La5BiCu4 (C2/m) / ML-r2SCAN+rVV10 / resistivity times mean free path: 28 ×10⁻¹⁶ Ω m²
Na3CeSc2S6 (C2/m) / ML-r2SCAN meta-GGA / net magnetic moment: 0.08 μB per atom
CoSi4NiW2 (Cmcm) / ML-r2SCAN meta-GGA / resistivity times mean free path along worst axis: 47 ×10⁻¹⁶ Ω m²
Zr3Pd2Bi7 (R-3m) / ML-r2SCAN meta-GGA / interband ε2 (3 eV): 17